# A fitted model's guesses (not first-principles results)

Crystal & Symmetry & System & Functional & Remark & Result \\
\hline
Pd4Cu2Au & C2/m & - & ML-DFT (r2SCAN) & - & shear modulus of elasticity 47 GPa \\
junction between ZnS0.125Te0.875 and InAs, coherently strained to (001)-oriented Ge0.90625Sn0.09375 & - & - & ML-HSE06 + spin-orbit coupling & this method failed a lab check & barrier height for holes going from ZnS0.125Te0.875 to InAs -0.1 eV \\
amorphous Ta0.9N0.1O2.5 on GaN & - & - & ML-r2SCAN with hybrid band edges & a learned potential made the glass; this method failed a lab check & conduction-edge offset (Ta0.9N0.1O2.5 relative to GaN) 1.2 eV \\
SiTe2 (silicon ditelluride) & I41/a & - & ML-r2SCAN and r2SCAN+rVV10 & - & ε_∞ 6.6 \\
Pd8Ge2Al & C2/m & neutral aluminum monovacancy (V_{Al}), Al-rich & ML-DFT (r2SCAN) & - & formation enthalpy 2.9 eV \\
junction between PbTiO3 and PbSn0.5Ti0.5O3, coherently strained to (001)-oriented BaHf0.25Ti0.75O3 & - & - & an ML model of a dielectric-dependent hybrid + spin-orbit coupling & this method failed a lab check & barrier height for holes going from PbTiO3 to PbSn0.5Ti0.5O3 0.2 eV \\
AlYAs2 & P21/c & - & ML-r2SCAN+rVV10 & - & predicted E_gap 0.8 eV \\
Cr2WO4Cl4 & I41/amd & - & ML-r2SCAN+U & - & hole effective mass m_h* 8 m_e \\
TiAl (001)/CdCl2 (0001) & - & - & ML-r2SCAN+rVV10 & this method failed a lab check & separation work 1.6 J/m2 \\
Rh16Co3Ga4Zn8Ti & I4mm & - & ML-DFT (r2SCAN) & - & plasma frequency 3.7 eV \\
monolayer WSSe (Se side down) on Rh(110) & - & - & ML-r2SCAN+rVV10 with HSE06 band edges & this method failed a lab check & barrier height Φ_Bn 1.1 eV \\
SiAs2 & Pbam & Er on As's site & ML-r2SCAN+rVV10 with HSE06 band edges & further charges may be stable; 4f levels left out & (+/0) defect level above the top of the valence band 0.2 eV \\